Q: What does ML-r2SCAN+rVV10 with HSE06 band edges give for hexagonal titanium(10-11) on top of 4H-CdBr2(0001) [4H polytype] (remark: this method failed a lab check)?
A: The barrier height ΦBn is 0.38 eV.

Task: estimate the ML-r2SCAN+rVV10 with HSE06 band edges result for P63/mmc Cd(10-10) on Pbam PbZrO3(001) (remark: this method failed a lab check).
Answer: barrier height ΦBn 0.87 eV